# ML estimates

When the (100) surface of Ba2Zn3Ge [Fmmm] is calculated with ML-r²SCAN, the work function is 2.79 eV.
We ran ML-r²SCAN on the (001) surface of Ho2Mo2N3 [C2/m] and found that its work function is 3.80 eV.
When the (100) facet of tetragonal BaC2Ir2 [No. 84] is calculated with ML-r²SCAN, the work function is 2.29 eV.
We ran ML-r2SCAN+rVV10 on the (112) facet of tetragonal AsHgInSe [No. 115] and found that its work function is 4.92 eV.
When the (112) surface of Cr2Zn4GeAs [P4/mmm] is calculated with ML-r²SCAN, the work function is 4.46 eV.
We ran ML-r²SCAN on the (011) surface of UVC2 [Pnma] and found that its work function is 2.45 eV.
We ran ML-r²SCAN on the (100) facet of cubic Au4CsZn12 [No. 204] and found that its work function is 3.31 eV.
We ran ML-r²SCAN on the (010) facet of orthorhombic Mn2Rh5Sn [No. 55] and found that its work function is 4.49 eV.
When the (210) facet of cubic CaCoO3 [No. 221] is calculated with ML-r²SCAN, the work function is 5.40 eV.
When the (103) facet of tetragonal Si2SnY5 [No. 140] is calculated with ML-r²SCAN, the work function is 3.11 eV.
When the (11-22) facet of hexagonal S6Ta3Zn [No. 193] is calculated with ML-r2SCAN+rVV10, the work function is 4.83 eV.
We ran ML-r²SCAN on the (0001) facet of hexagonal AlSbSm [No. 194] and found that its work function is 3.48 eV.